Values estimated by a neural network for possibly hypothetical materials.

[ML-DFT (r2SCAN)] Zr2In (No. 12): ρ(300 K) = 64 micro-ohm cm
[ML-DFT (r2SCAN)] ZnRu2Al4 (No. 166): ρ(300 K) = 15.4 micro-ohm cm
[ML-PBEsol + spin-orbit coupling] PdPtCuSn (No. 216): ρ(300 K) = 10.9 micro-ohm cm
[ML-PBEsol + spin-orbit coupling] UZn3FeRu (No. 10): ρ(300 K) = 65 micro-ohm cm
[ML-DFT (r2SCAN)] La2YO4 (R-3m): ρ(300 K) = 76 micro-ohm cm
[ML-PBEsol + spin-orbit coupling] CoIn2 (No. 225): ρ(300 K) = 14.1 micro-ohm cm
[ML-DFT (PBEsol)] Sc2RhAs (No. 123): ρ(300 K) = 22.0 micro-ohm cm
[ML-DFT (r2SCAN)] Mg2MoN (No. 63): ρ(300 K) = 25.8 micro-ohm cm
[ML-DFT (r2SCAN)] In5C3 (No. 28): ρ(300 K) = 20.5 micro-ohm cm
[ML-DFT (PBEsol)] Au2PdIn (No. 216): ρ(300 K) = 7.7 micro-ohm cm
[ML-DFT (r2SCAN)] PdCuSi (No. 62): ρ(300 K) = 16.8 micro-ohm cm
[ML-DFT (r2SCAN)] MnAlCo2Ni3Pt15 (No. 11): ρ(300 K) = 20.9 micro-ohm cm
[ML-DFT (r2SCAN)] Pr4C2F5 (No. 71): ρ(300 K) = 92 micro-ohm cm
[ML-DFT (r2SCAN)] Y3ThFe4B3C4 (No. 216): ρ(300 K) = 100 micro-ohm cm
[ML-DFT (r2SCAN)] Zr5CuGe3 (No. 193): ρ(300 K) = 78 micro-ohm cm
[ML-DFT (r2SCAN)] La6Sn8GeH (No. 63): ρ(300 K) = 86 micro-ohm cm